Estimates from a network trained on simulations for real and hypothetical materials (not first-principles results).

Q: What does ML-r²SCAN give for non-crystalline 82.4TiO$_2$-13.5Nb$_2$O$_5$-4.1La$_2$O$_3$ (mol%) (remark: a learned potential made the glass)?
A: The static dielectric constant is 30.2.

Q: What does ML-r²SCAN give for SrCa2Ga6O12 (space group P1)?
A: The electronic permittivity by r2SCAN is 3.21.

Task: estimate the ML-r2SCAN+U result for calcium manganese niobium oxide (Ca$_2$MnNbO$_6$) (space group P2$_1$/c).
Answer: mean electron mass 0.97 electron masses

Q: What does an ML model of a learned potential give for non-crystalline As$_{14}$Si$_6$Se$_{80}$?
A: The density is 3.96 g/cm³.

Task: estimate the ML-r2SCAN+rVV10 with HSE06 band edges result for a film of Pb (111) on bismite-structured Bi$_2$O$_3$ ($\bar{1}$01).
Answer: electron barrier 1.37 eV

Task: estimate the ML-r²SCAN result for hafnium zirconium nitride (Hf$_5$ZrN$_3$) (space group C2/m).
Answer: bulk modulus 191 GPa

Q: What does ML-r²SCAN give for the (01$\bar{1}$4) facet of vanadium gold carbide (V$_3$Au$_2$C$_2$) (space group P$\bar{3}$m1)?
A: The work function is 4.37 eV.

Q: What does ML-r²SCAN give for an isolated W solute atom in alpha-Ta?
A: The heat of solution from its element is -0.17 eV.

Q: What does ML-r²SCAN give for strontium yttrium manganese phosphide (SrYMn$_4$P$_4$) (space group I222)?
A: The shear modulus is 42.5 GPa.

Q: What does ML-r²SCAN give for cerium palladium hydride (Ce$_2$PdH$_4$) (space group Pnma) (remark: without LO-TO splitting)?
A: The top optical phonon is 1265 cm⁻¹.

Task: estimate the ML model of a dielectric-dependent hybrid with spin–orbit coupling result for an Ag$_{0.5}$K$_{0.5}$SbO$_3$/BiScO$_3$ heterostructure (substrate: LaInO$_3$(001)) (remark: this method failed a lab check).
Answer: hole barrier from the first layer into the second -0.22 eV

Q: What does ML-r2SCAN+rVV10 give for antifluorite K$_2$Te (111) with a t-ZrO$_2$ (100) overlayer (remark: this method failed a lab check)?
A: The work of separation is 0.63 J/m².